non-crystalline 90.7SiO2–7.7Y2O3–1.6Al2O3 (mol%) by an ML model of a learned potential → mass density ρ_m 2.57 g/cc
non-crystalline Sb14Te7Se72S7 by an ML model of a learned potential → mass density ρ_m 4.55 g/cc
non-crystalline Ge14Sb20Se50Te16 by an ML model of a learned potential → mass density ρ_m 4.83 g/cc
non-crystalline 76Al2O3–24Ta2O5 (mol%) by an ML model of a learned potential → mass density ρ_m 4.51 g/cc
amorphous Si81Zr10Al9 oxynitride with 21% N by an ML model of a learned potential → mass density ρ_m 2.72 g/cc
non-crystalline 91.3GeO2–6Al2O3–2.7Y2O3 (mol%) by an ML model of a learned potential → mass density ρ_m 3.27 g/cc
non-crystalline As10Ge8S71Te11 by an ML model of a learned potential → mass density ρ_m 2.88 g/cc
amorphous Ge30Ga11Se45Te14 by an ML model of a learned potential → mass density ρ_m 4.73 g/cc
non-crystalline As25Te75 by an ML model of a learned potential → mass density ρ_m 5.62 g/cc
non-crystalline 94.7SiO2–5.3Sc2O3 (mol%) by an ML model of a learned potential → mass density ρ_m 2.27 g/cc
non-crystalline Ge49Sb12Se39 by an ML model of a learned potential → mass density ρ_m 4.88 g/cc
amorphous Si57Y43 oxide by an ML model of a learned potential → mass density ρ_m 3.59 g/cc
amorphous As13Sb15Ge6S66 by an ML model of a learned potential → mass density ρ_m 3.20 g/cc
non-crystalline 70.7SiO2–22La2O3–7.3TiO2 (mol%) by an ML model of a learned potential → mass density ρ_m 3.92 g/cc
non-crystalline La0.63Si0.28Al0.09O1.406N0.156 by an ML model of a learned potential → mass density ρ_m 5.21 g/cc
amorphous As52Ga9Se25Te14 by an ML model of a learned potential → mass density ρ_m 4.74 g/cc
amorphous Si72Mg28 oxynitride with 20% N by an ML model of a learned potential → mass density ρ_m 2.59 g/cc
non-crystalline 39.1Al2O3–55.1SiO2–5.8Ta2O5 (mol%) by an ML model of a learned potential → mass density ρ_m 3.02 g/cc
non-crystalline As29Se28Te43 by an ML model of a learned potential → mass density ρ_m 5.03 g/cc
non-crystalline Sb47As23Si26Se4 by an ML model of a learned potential → mass density ρ_m 5.08 g/cc
amorphous Si78Y22 oxynitride with 9% N by an ML model of a learned potential → mass density ρ_m 2.95 g/cc
non-crystalline Sb19Ga9Si14Se58 by an ML model of a learned potential → mass density ρ_m 4.34 g/cc
non-crystalline 38Y2O3–54SiO2–8Al2O3 (mol%) by an ML model of a learned potential → mass density ρ_m 4.00 g/cc
amorphous Ta37La34Si29 oxide by an ML model of a learned potential → mass density ρ_m 5.81 g/cc